Neural-network predictions (not calculations)

Formula, Symmetry, Case, Method, Remark, Result
Ta4FeGa, P3m1, "Fe migration by the interstitial mechanism, path: the easiest", ML-r²SCAN on a learned potential's paths, -, E_mig 0.6 eV
Li3Th3Zr8Cu9, "P-4m2, tetragonal", -, ML-r2SCAN, -, bulk modulus 93 GPa
Ta4In3Si6Pt, "I41/acd, tetragonal", -, ML-r2SCAN, without LO-TO splitting, highest Γ-point phonon frequency 404 cm-1
amorphous Ge51Si40B9 oxide, -, -, ML-r²SCAN+rVV10, a learned potential made the glass, Young's modulus of elasticity 50 GPa